Approximate values from a learned model for known or invented materials

crystal & symmetry & case & method & remark & result \\
\hline
KCd$_{6}$Pb$_{3}$Cl$_{23}$ & P2$_{1}$ & - & ML-r2SCAN meta-GGA & - & electronic permittivity by r2SCAN 3.6 \\
NiSnWO$_{6}$ & P$\bar{3}$1c & - & ML-HSE06 hybrid DFT & - & estimated band gap 3.6 eV \\
BaSr3Ta4O14 & P1 & (001) surface & ML-r2SCAN meta-GGA & - & ionization potential 5.3 eV \\
PbO(100) (Pbcm)/MgO(10$\bar{1}$0) (P6$_{3}$mc) stack & - & - & ML-r2SCAN+rVV10 with HSE06 band edges & - & valence offset (film less substrate) 1.1 eV \\
a-Ca$_{0.8}$Hf$_{0.2}$O$_{1.2}$/ML MoS$_{2}$ & - & - & ML-r2SCAN with hybrid band edges & a learned potential made the glass; this method failed a lab check & electron barrier 3.3 eV \\
C$_{4}$Br$_{5}$N$_{9}$Cu & P1 & - & ML-r2SCAN+rVV10 & - & mean electron mass 17 electron masses \\
YPtSb(110) (F$\bar{4}$3m)/CaO(100) (Fm$\bar{3}$m) stack & - & - & ML-r2SCAN+rVV10 with HSE06 band edges & - & valence offset (film less substrate) 3.5 eV \\
melt-quenched amorphous silicon aluminum tantalum oxide (Al/(Si+Al+Ta) = 0.1, Ta/(Si+Al+Ta) = 0.04) & - & - & ML-r2SCAN meta-GGA & a learned potential made the glass & formation energy -2.9 eV/atom \\